ZrMn3Ca3SrO12 (#4) was studied in ML-r2SCAN+U, where its conduction-band effective mass equals 0.55 mₑ.

Within ML-r2SCAN meta-GGA, ScAl3N4 (scandium aluminum nitride) (#156) is found to have a conduction-band effective mass of 0.78 mₑ.

Within ML-r2SCAN+rVV10, NaPb2BiO4 (sodium lead bismuth oxide) (#14) is found to have a conduction-band effective mass of 0.55 mₑ.

Within ML-r2SCAN meta-GGA, TaNb7O20 (tantalum niobium oxide) (#194) is found to have a conduction-band effective mass of 1.28 mₑ.

Within ML-r2SCAN+rVV10, Sn5H12C5O4 (#36) is found to have a conduction-band effective mass of 0.96 mₑ.

Na2OsCl6 (sodium osmium chloride) (#148) was studied in ML-r2SCAN+rVV10, where its conduction-band effective mass equals 11.5 mₑ.

Co6Al3Nb6Mg3Sb5 (#14) was studied in ML-r2SCAN+rVV10, where its conduction-band effective mass equals 1.33 mₑ.

BaNiPdO4 (Imma) was studied in ML-r2SCAN+U, where its conduction-band effective mass equals 1.32 mₑ.

Mg2Al2O5 (magnesium aluminum oxide) (#166) was studied in ML-r2SCAN meta-GGA, where its conduction-band effective mass equals 0.41 mₑ.

Within ML-r2SCAN+rVV10, MgHfI3Cl3 (R3) is found to have a conduction-band effective mass of 3.3 mₑ.

Mn2Hf3S8 (manganese hafnium sulfide) (#12) was studied in ML-r2SCAN meta-GGA, where its conduction-band effective mass equals 0.62 mₑ.

BeGeN2 (#156) was studied in ML-r2SCAN+rVV10, where its conduction-band effective mass equals 0.32 mₑ.

Within ML-r2SCAN+rVV10, Sb3NS3 (#176) is found to have a conduction-band effective mass of 0.260 mₑ.

Within ML-r2SCAN+rVV10, C8H15ClN4O3 (#44) is found to have a conduction-band effective mass of 7.1 mₑ.

Within ML-r2SCAN, without spin-orbit coupling, over all directions, Hf3Be3W2N10 (Pnma) is found to have a conduction-band effective mass of 0.98 mₑ.

Ag2Cl4H12SO4 (#114) was studied in ML-r2SCAN+rVV10, where its conduction-band effective mass equals 0.50 mₑ.

Rb6SrBr8 (rubidium strontium bromide) (#148) was studied in ML-r2SCAN+rVV10, where its conduction-band effective mass equals 0.41 mₑ.

CaSn2F6 (calcium tin fluoride) (#15) was studied in ML-r2SCAN meta-GGA, where its conduction-band effective mass equals 1.11 mₑ.

Within ML-r2SCAN+rVV10, K3Sb2Cl9 (#62) is found to have a conduction-band effective mass of 1.16 mₑ.

Within ML-r2SCAN+rVV10, CsKLa2Mn2S6 (I-4) is found to have a conduction-band effective mass of 2.47 mₑ.

TaSrRb2O3N (#7) was studied in ML-r2SCAN+rVV10, where its conduction-band effective mass equals 0.55 mₑ.

CoBaP2O7 (#2) was studied in ML-r2SCAN+U, where its conduction-band effective mass equals 43 mₑ.

Within ML-r2SCAN+rVV10, MgSnSe2 (magnesium tin selenide) (#62) is found to have a conduction-band effective mass of 0.44 mₑ.

Within ML-r2SCAN+rVV10, Fr2AgSb (francium silver antimonide) (#63) is found to have a conduction-band effective mass of 0.30 mₑ.

Within ML-r2SCAN+U, VSbP2O8 (#11) is found to have a conduction-band effective mass of 14.3 mₑ.

SrGe2O3 (#15) was studied in ML-r2SCAN meta-GGA, where its conduction-band effective mass equals 0.84 mₑ.

Ra4SiI4 (#12) was studied in ML-r2SCAN+rVV10, where its conduction-band effective mass equals 0.52 mₑ.

Within ML-r2SCAN+U, Cr2BiFeO6 (chromium bismuth iron oxide) (#225) is found to have a conduction-band effective mass of 5.7 mₑ.

S2IBr (#3) was studied in ML-r2SCAN+rVV10, where its conduction-band effective mass equals 1.00 mₑ.

Within ML-r2SCAN+rVV10, CaBr2 (calcium bromide) (#58) is found to have a conduction-band effective mass of 0.87 mₑ.

Y2Pd2O7 (C2/m) was studied in ML-r2SCAN+U, where its conduction-band effective mass equals 1.97 mₑ.

Within ML-r2SCAN+rVV10, LaCsGeS4 (#14) is found to have a conduction-band effective mass of 1.53 mₑ.